ML-r²SCAN predicts that an AgTaNi2(331) slab (space group Fm-3m) has a surface energy of 2.01 J/m².

an ML model of the study of adsorption in HSE06 (starting from r2SCAN+rVV10's structures) gives a TiMgN2(010) slab (space group Pmc2_1) an adsorption energy of O by HSE06 of 1.52 eV.

ML-r2SCAN+rVV10 with HSE06 band edges predicts that the Zn(0001)/AlF3(10−10) (rhombohedral trifluoride type) interface has an electron barrier of 1.89 eV.

ML-r²SCAN predicts that Li2SO4·H2O (space group P2_1) has an electronic permittivity of 2.18.

ML-r²SCAN gives Ta-Ge-O glass (cation ratio Ta:Ge = 64:36) (remark: a learned potential made the glass) a static dielectric constant of 13.1.

ML-r2SCAN+rVV10 predicts that a VSe2 contact to single-layer BiOI has a unrelaxed work of separation of 0.25 J/m².

ML-r2SCAN with HSE06 band edges gives a nitrogen dopant on an oxygen site in Ga2Ba3O6 (space group I4/mmm) (remark: further charges may be stable) a transition level above valence band (+1/0) of 0.62 eV.

ML-HSE06 gives SnZr4Hf6O21 (space group P-1) an electronic permittivity of 4.56.

ML-DD-RSH-CAM predicts that a fluorine dopant on a sulfur site in aluminate sodalite Al6Sr4O12S (remark: further charges may be stable) has a transition level above valence band (+1/0) of 5.43 eV.

ML-HSE06 + spin-orbit coupling gives the junction between Hg0.4375Cd0.5625Te and CdTe, (110) orientation, at the in-plane lattice constant of GaSb (remark: this method failed a lab check) a hole barrier from the first layer into the second of 0.25 eV.

ML-r²SCAN predicts that an amorphous SiO2/HfO2 stack with an oxide layer whose cations are 75% gallium and 25% rubidium (remark: a learned potential made the glass; this method failed a lab check; the HfO2 is largely crystalline) has a threshold shift of -0.564 V.

ML-RPBE predicts that the (110) surface of AlRu3Ga4 (space group Im-3m) has an adsorption energy of OH by RPBE of -0.18 eV.